Ba1 Bi4 S2 [Pnma] by ML-HSE06 hybrid DFT → estimated energy band gap 0.08 eV
O21 Sr8 Ta8 Te7 [Ima2] by ML-HSE06 hybrid DFT → estimated energy band gap 1.06 eV
Cl6 Ga1 Rb1 U1 [P3̄1c] by ML-HSE06 hybrid DFT → estimated energy band gap 2.92 eV
C1 Cu2 Dy1 Li2 Sb2 [P6₃/mmc] by ML-HSE06 hybrid DFT (remark: 4f levels left out) → estimated energy band gap 0.00 eV
Ca1 Hf5 O15 Ra4 [R3̄m] by ML-HSE06 hybrid DFT → estimated energy band gap 5.26 eV
Li5 O7 Re1 Ti1 [I4/m] by ML-HSE06 hybrid DFT → estimated energy band gap 1.39 eV
ordered YGa₀.₅Al₀.₅O₂ [Pc] by ML-HSE06 hybrid DFT → estimated energy band gap 0.36 eV
K2 O7 Rb2 V2 [P4mm] by ML-GW (G0W0@HSE06) → estimated energy band gap 6.47 eV
Mo1 O6 Rb1 Ta1 [Imma] by ML-DD-RSH-CAM with spin-orbit coupling → estimated energy band gap 4.61 eV
Ge2 Ho2 La4 Mo2 O19 [P1] by ML-HSE06 hybrid DFT (remark: 4f levels left out) → estimated energy band gap 3.93 eV
Sc2Ga5RhO12 [P-1] by ML-HSE06 hybrid DFT → estimated energy band gap 3.56 eV
Ce7 Ni7 P2 Pt8 [F4̄3m] by ML-GW (G0W0@HSE06) → estimated energy band gap 0.15 eV
C14H10BrNO3S [P-1] by ML-HSE06 hybrid DFT → estimated energy band gap 3.75 eV
F1 Pb1 Sb1 Zn1 [P4/nmm] by ML-GW (G0W0@HSE06) → estimated energy band gap 0.48 eV
C16H11Cl2NOS [P-1] by ML-DD-r²SCANH with spin-orbit coupling → estimated energy band gap 4.80 eV
Be2 Cu1 Ga1 Se4 [I4̄] by ML-HSE06 hybrid DFT → estimated energy band gap 2.64 eV